# Surrogate-model predictions for possibly hypothetical materials

SiIr₂Pt₆Pb₁₂ (space group R3̄m) | ML-DFT (r2SCAN) | longitudinal sound speed 3.11 km/s
SnK₂BaTe₃S (space group Cm) | ML-hybrid DFT (HSE06) | reflectance below the gap 0.148